# Machine-learning estimates for known or invented materials (not first-principles results)

- Sc2HfO5 [Cmcm]: ML-HSE06 high-frequency dielectric constant 3.6
- hexagonal LaI$_{2}$F [P6$_{3}$/mmc]: ML-r2SCAN electronic part of the relative permittivity at the r²SCAN level 4.2
- triclinic Mg$_{9}$Zr$_{6}$Sc$_{8}$N$_{22}$ [P1]: ML-r2SCAN high-frequency dielectric constant 8.0
- Ca(OH)F [Pnma]: ML-HSE06 high-frequency dielectric constant 2.3
- monoclinic CuV$_{3}$O$_{9}$ [C2/c]: ML-HSE06 high-frequency dielectric constant 4.9
- NbSbO5 [C2/c]: ML-r2SCAN electronic part of the relative permittivity at the r²SCAN level 4.8
- monoclinic Ba$_{2}$NiUO$_{6}$ [P2$_{1}$]: ML-r²SCAN+U and HSE06 high-frequency dielectric constant 4.3
- tetragonal scandium arsenate [I4$_{1}$/a]: ML-r²SCANh high-frequency dielectric constant 4.0
- hexagonal Ba$_{6}$Sr$_{4}$W$_{5}$O$_{25}$ [P6$_{3}$/mmc]: ML-r2SCAN electronic part of the relative permittivity at the r²SCAN level 4.0
- monoclinic SrLaFeRuO$_{6}$ [Pc]: ML-HSE06, on the structure from r²SCAN high-frequency dielectric constant 6.6
- Al3CrO6 [Pc]: ML-HSE06 high-frequency dielectric constant 3.6
- monoclinic potassium tetrafluoromanganate(III) [P2$_{1}$/c]: ML-HSE06 high-frequency dielectric constant 2.3
- rhombohedral TmCuO$_{2}$ [R-3m]: ML-r²SCANh high-frequency dielectric constant 4.3
- CsBaRaNpO5 [P1]: ML-r2SCAN high-frequency dielectric constant 4.0
- TlGaGeS2 [Pbca]: ML-r2SCAN electronic part of the relative permittivity at the r²SCAN level 9
- Nd2TiO5 [C2/c]: ML-r²SCAN and HSE06 high-frequency dielectric constant 3.9